Machine-learning estimates, not calculations

α-GaN, C_Ga–Co_i | estimated HSE06 hybrid DFT (remark: shallow levels aren't counted) | (+/0) thermodynamic transition level above the valence band edge: 2.86 eV
α-Al2O3, Ca_Al–In_Al | surrogate HSE06 hybrid DFT (remark: shallow levels aren't counted) | (0/−) thermodynamic transition level above the valence band edge: 1.09 eV
3C-SiC (F-43m), B on C's site next to interstitial Cr | ML-estimated HSE06 hybrid DFT (remark: shallow levels aren't counted) | (3+/2+) thermodynamic transition level above the valence band edge: 0.27 eV
diamond cubic Si (Fd-3m, no. 227), Au_Si–Co_i | ML-HSE06 hybrid DFT (remark: shallow levels aren't counted) | (0/−) thermodynamic transition level above the valence band edge: 0.76 eV
cuprite Cu2O, Ga_Cu–S_O | estimated HSE06 hybrid DFT (remark: shallow levels aren't counted) | (+/0) thermodynamic transition level above the valence band edge: 1.15 eV
wurtzite ZnO (P6_3mc, no. 186), As_Zn–Li_Zn | estimated HSE06 hybrid DFT (remark: shallow levels aren't counted) | (+/0) thermodynamic transition level above the valence band edge: 1.91 eV
argutite (GeO2), Ca_Ge–Zr_Ge | ML-HSE06 hybrid DFT (remark: shallow levels aren't counted) | (−/2−) thermodynamic transition level above the valence band edge: 1.34 eV
rhombohedral LaAlO3 (R-3c), Be on Al's site next to In on Al's site | surrogate HSE06 hybrid DFT (remark: shallow levels aren't counted) | (0/−) thermodynamic transition level above the valence band edge: 0.77 eV
monoclinic HfO2 (P21/c), Lu on Hf's site next to interstitial Fe | estimated HSE06 hybrid DFT (remark: shallow levels aren't counted) | (3+/2+) thermodynamic transition level above the valence band edge: 1.02 eV
2H-MoS2 (P6_3/mmc, no. 194), defect pair of P incorporated on the S sublattice and a vanadium interstitial defect | ML-predicted HSE06 hybrid DFT (remark: shallow levels aren't counted) | (+/0) thermodynamic transition level above the valence band edge: 1.18 eV
zinc-blende GaAs (F-43m), Mn on Ga's site next to Ti on Ga's site | surrogate HSE06 hybrid DFT (remark: shallow levels aren't counted) | (+/0) thermodynamic transition level above the valence band edge: 0.09 eV
ordered Hf0.5Zr0.5O2 (Pc, no. 7), Cu_Hf–Si_Zr, ordered alloy structure | ML-estimated HSE06 hybrid DFT (remark: shallow levels aren't counted) | (+/0) thermodynamic transition level above the valence band edge: 0.77 eV
β-Ga2O3 (C2/m), interstitial Cu next to interstitial N | ML-estimated HSE06 hybrid DFT (remark: shallow levels aren't counted) | (3+/2+) thermodynamic transition level above the valence band edge: 1.33 eV
bixbyite In2O3 (Ia-3), S on O's site next to Zn on In's site | surrogate HSE06 hybrid DFT (remark: shallow levels aren't counted) | (+/−) thermodynamic transition level above the valence band edge: 2.07 eV
InGaZnO4 (P2/m, no. 10), Na_In–V_In, ordered alloy structure | ML-predicted HSE06 hybrid DFT (remark: shallow levels aren't counted) | (−/2−) thermodynamic transition level above the valence band edge: 1.43 eV
zinc blende InP (F-43m, no. 216), Li_In–Ti_In | surrogate HSE06 hybrid DFT (remark: shallow levels aren't counted) | (0/−) thermodynamic transition level above the valence band edge: 0.11 eV
2H-WS2 (P6_3/mmc, no. 194), Se_S–Sr_W | ML-estimated HSE06 hybrid DFT (remark: shallow levels aren't counted) | (0/−) thermodynamic transition level above the valence band edge: 0.5 eV
zinc-blende SiGe (F-43m), N on Ge's site next to interstitial H, an ordered alloy | ML-estimated HSE06 hybrid DFT (remark: shallow levels aren't counted) | (0/−) thermodynamic transition level above the valence band edge: 1.04 eV
diamond-cubic Ge (Fd-3m, no. 227), Al_Ge–In_Ge | ML-HSE06 hybrid DFT (remark: shallow levels aren't counted) | (−/2−) thermodynamic transition level above the valence band edge: 0.37 eV
MgO (Fm-3m), Cd on Mg's site next to interstitial Co | ML-predicted HSE06 hybrid DFT (remark: shallow levels aren't counted) | (2+/+) thermodynamic transition level above the valence band edge: 3.02 eV
baddeleyite (ZrO2), Ga_O–N_O | estimated HSE06 hybrid DFT (remark: shallow levels aren't counted) | (0/−) thermodynamic transition level above the valence band edge: 3.59 eV
ZrSiO4 (I4_1/amd, no. 141), Al_Zr–Co_i | ML-estimated HSE06 hybrid DFT (remark: shallow levels aren't counted) | (0/−) thermodynamic transition level above the valence band edge: 5.78 eV
alpha-quartz SiO2, Ge_Si–Te_O | ML-predicted HSE06 hybrid DFT (remark: shallow levels aren't counted) | (3+/2+) thermodynamic transition level above the valence band edge: 0.23 eV
wurtzite AlN (P6_3mc, no. 186), C_i–Fe_i | ML-HSE06 hybrid DFT (remark: shallow levels aren't counted) | (3+/2+) thermodynamic transition level above the valence band edge: 0.34 eV
hafnon (HfSiO4), Be_Si–V_Si | surrogate HSE06 hybrid DFT (remark: shallow levels aren't counted) | (+/0) thermodynamic transition level above the valence band edge: 0.55 eV
rutile (TiO2), As_O–Cl_O | ML-estimated HSE06 hybrid DFT (remark: shallow levels aren't counted) | (8+/6+) thermodynamic transition level above the valence band edge: 0.97 eV
CuAu-type In0.5Ga0.5As, Y_Ga–V_In, ordered alloy structure | ML-HSE06 hybrid DFT (remark: shallow levels aren't counted) | (0/−) thermodynamic transition level above the valence band edge: 0.2 eV
CaF2 (Fm-3m, no. 225), defect pair of a Mn interstitial defect and a vanadium interstitial defect | estimated HSE06 hybrid DFT (remark: shallow levels aren't counted) | (4+/3+) thermodynamic transition level above the valence band edge: 3.69 eV
zinc blende GaSb, Al_Ga–C_Ga | ML-predicted HSE06 hybrid DFT (remark: shallow levels aren't counted) | (+/−) thermodynamic transition level above the valence band edge: 0.62 eV
wurtzite BeO (P6_3mc, no. 186), In_Be–Cr_i | ML-predicted HSE06 hybrid DFT (remark: shallow levels aren't counted) | (−/2−) thermodynamic transition level above the valence band edge: 8.82 eV